Co₂CuSc₂(201) surface [P4/mbm, No. 127] | ML-r2SCAN meta-GGA | WF: 3.7 eV